A fitted model's guesses (not simulated directly):

We ran ML-r²SCAN on Sc16InGa7Au8 [Fm-3m] and found that its elastic constant C12 is 77 GPa. When Mo₆PtGa [Pm-3, No. 200] is calculated with ML-r²SCAN, the elastic constant C12 is 149 GPa. When NbW₂Mo [Immm, No. 71] is calculated with ML-r²SCAN, the elastic constant C12 is 172 GPa. When AgNiPtGe₂ [P4/nmm, No. 129] is calculated with ML-r²SCAN, the elastic constant C12 is 112 GPa.